orthorhombic NaInGa2GeN4 [#19]
functional: ML-hybrid DFT (HSE06)
predicted bandgap: 2.34 eV

rhombohedral barium metaniobate [#146]
functional: ML-hybrid DFT (HSE06)
predicted bandgap: 4.41 eV

rhombohedral Ba6SrI14 [#148]
functional: ML-hybrid DFT (HSE06)
predicted bandgap: 4.65 eV

orthorhombic In5O5(OH)Cl4 [#36]
functional: ML-hybrid DFT (HSE06)
predicted bandgap: 3.14 eV

monoclinic V4Si5O14(InO4) [#6]
functional: ML-hybrid DFT (HSE06)
predicted bandgap: 1.69 eV

monoclinic Fe4O9 [#12]
functional: ML-hybrid DFT (HSE06)
predicted bandgap: 1.48 eV

orthorhombic Cs2YScCu4S8 [#55]
functional: ML-G0W0 with spin-orbit coupling
predicted bandgap: 1.05 eV

rhombohedral Ba6Sr2P3Br4N [#166]
functional: ML-hybrid DFT (HSE06)
predicted bandgap: 1.80 eV

K3Lu(BO3)2 [Pnnm]
functional: ML-hybrid DFT (HSE06)
predicted bandgap: 4.93 eV

YAsS4 [I41/a]
functional: ML-hybrid DFT (HSE06)
predicted bandgap: 1.96 eV

Fr6LaTlSe3O12 [P41212]
functional: ML-hybrid DFT (HSE06)
predicted bandgap: 4.53 eV

K4Hf2GePtO10 [P-3m1]
functional: ML-hybrid DFT (HSE06)
predicted bandgap: 4.02 eV